Machine-learning estimates, not calculations

{"formula": "beta-Si3N4", "sg": "P63/m", "case": "C on Si's site next to interstitial C", "xc": "estimated HSE06 hybrid DFT", "remark": "shallow levels aren't counted", "transition level above valence band (+1/0) [eV]": 1.99}
{"formula": "hexagonal GeO₂", "case": "yttrium-selenium pair (Y_{Ge}–Se_{O})", "xc": "ML-estimated HSE06 hybrid DFT", "remark": "shallow levels aren't counted", "transition level above valence band (+3/+2) [eV]": 1.25}
{"formula": "cubic diamond (C)", "case": "phosphorus-lutetium pair (P_{C}–Lu_{C})", "xc": "estimated HSE06 hybrid DFT", "remark": "shallow levels aren't counted", "transition level above valence band (+1/0) [eV]": 2.1}
{"formula": "θ-Al₂O₃", "sg": "C2/m", "case": "fluorine-nitrogen pair (Fᵢ–N_{O})", "xc": "estimated HSE06 hybrid DFT", "remark": "shallow levels aren't counted", "transition level above valence band (-1/-2) [eV]": 3.43}
{"formula": "CdTe", "case": "tin-manganese pair (Sn_{Cd}–Mn_{Cd})", "xc": "ML-estimated HSE06 hybrid DFT", "remark": "shallow levels aren't counted", "transition level above valence band (+1/0) [eV]": 1.06}
{"formula": "alpha-SnO", "sg": "P4/nmm", "case": "C on Sn's site next to Sc on Sn's site", "xc": "estimated HSE06 hybrid DFT", "remark": "shallow levels aren't counted", "transition level above valence band (+1/-1) [eV]": 0.45}
{"formula": "cuprite (Cu₂O)", "case": "nitrogen-carbon pair (N_{O}–C_{O})", "xc": "ML-estimated HSE06 hybrid DFT", "remark": "shallow levels aren't counted", "transition level above valence band (+1/0) [eV]": 0.54}
{"formula": "fluorite CaF₂", "case": "vacancy-silicon pair (V_{F}–Si_{Ca})", "xc": "ML-predicted HSE06 hybrid DFT", "remark": "shallow levels aren't counted", "transition level above valence band (+3/+1) [eV]": 5.89}
{"formula": "monoclinic ZrO₂", "case": "lithium-germanium pair (Li_{Zr}–Ge_{Zr})", "xc": "estimated HSE06 hybrid DFT", "remark": "shallow levels aren't counted", "transition level above valence band (-3/-5) [eV]": 4.26}
{"formula": "A-La₂O₃", "case": "phosphorus-carbon pair (P_{O}–C_{O})", "xc": "ML-estimated HSE06 hybrid DFT", "remark": "shallow levels aren't counted", "transition level above valence band (+7/+5) [eV]": 1.6}
{"formula": "ordered Hf₀.₅Zr₀.₅O₂", "sg": "Pc", "case": "tungsten-sulfur pair (W_{Hf}–S_{O}), compositionally ordered alloy", "xc": "surrogate HSE06 hybrid DFT", "remark": "shallow levels aren't counted", "transition level above valence band (-1/-2) [eV]": 4.79}
{"formula": "HfO₂", "sg": "Pca2₁", "case": "magnesium-iron pair (Mg_{Hf}–Fe_{Hf})", "xc": "estimated HSE06 hybrid DFT", "remark": "shallow levels aren't counted", "transition level above valence band (-2/-3) [eV]": 1.79}
{"formula": "2H-MoS₂", "sg": "P6₃/mmc", "case": "hydrogen-beryllium pair (Hᵢ–Be_{Mo})", "xc": "surrogate HSE06 hybrid DFT", "remark": "shallow levels aren't counted", "transition level above valence band (-1/-2) [eV]": 0.94}
{"formula": "bixbyite In₂O₃", "sg": "Ia3̄", "case": "sodium-phosphorus pair (Naᵢ–P_{O})", "xc": "ML-predicted HSE06 hybrid DFT", "remark": "shallow levels aren't counted", "transition level above valence band (+4/+2) [eV]": 1.34}
{"formula": "ZnSe", "case": "carbon-carbon pair (Cᵢ–C_{Zn})", "xc": "estimated HSE06 hybrid DFT", "remark": "shallow levels aren't counted", "transition level above valence band (0/-1) [eV]": 1.99}
{"formula": "Si", "case": "manganese-beryllium pair (Mnᵢ–Beᵢ)", "xc": "ML-predicted HSE06 hybrid DFT", "remark": "shallow levels aren't counted", "transition level above valence band (+2/+1) [eV]": 0.13}
{"formula": "zinc blende Si₀.₅Ge₀.₅", "case": "oxygen-lithium pair (Oᵢ–Li_{Ge}), compositionally ordered alloy", "xc": "ML-predicted HSE06 hybrid DFT", "remark": "shallow levels aren't counted", "transition level above valence band (-1/-2) [eV]": 1.08}
{"formula": "monoclinic Ga₂O₃", "case": "germanium-carbon pair (Ge_{Ga}–C_{O})", "xc": "ML-HSE06 hybrid DFT", "remark": "shallow levels aren't counted", "transition level above valence band (+5/+1) [eV]": 1.95}
{"formula": "α-quartz SiO₂", "case": "sulfur-cadmium pair (S_{O}–Cd_{Si})", "xc": "ML-HSE06 hybrid DFT", "remark": "shallow levels aren't counted", "transition level above valence band (-1/-2) [eV]": 4.33}
{"formula": "rutile SnO2", "sg": "P42/mnm", "case": "As on O's site next to Ga on Sn's site", "xc": "ML-estimated HSE06 hybrid DFT", "remark": "shallow levels aren't counted", "transition level above valence band (0/-1) [eV]": 2.34}
{"formula": "CuAu-I ordered In₀.₅Ga₀.₅As", "sg": "P4̄m2", "case": "tin-niobium pair (Sn_{In}–Nb_{In}), compositionally ordered alloy", "xc": "estimated HSE06 hybrid DFT", "remark": "shallow levels aren't counted", "transition level above valence band (+3/+1) [eV]": 0.05}
{"formula": "4H-SiC", "case": "hydrogen-bismuth pair (Hᵢ–Bi_{C})", "xc": "ML-estimated HSE06 hybrid DFT", "remark": "shallow levels aren't counted", "transition level above valence band (+2/0) [eV]": 1.27}
{"formula": "wurtzite BeO", "sg": "P63mc", "case": "As on O's site next to Cd on Be's site", "xc": "ML-predicted HSE06 hybrid DFT", "remark": "shallow levels aren't counted", "transition level above valence band (+2/+1) [eV]": 1.71}
{"formula": "GaN", "case": "fluorine-carbon pair (F_{N}–C_{N})", "xc": "surrogate HSE06 hybrid DFT", "remark": "shallow levels aren't counted", "transition level above valence band (+1/-1) [eV]": 3.03}